Machine-learning estimates, not calculations

Within ML-estimated r²SCAN+rVV10, hexagonal VB2(10-11) grown on 6H SiC(10-10) (remark: this method failed a lab check: work of separation) is found to have a work of separation of 3 J/m². Within ML-estimated r²SCAN+rVV10, CsCl-type YbIn(110) grown on hexagonal Pm(0001) is found to have a work of separation of 1.99 J/m².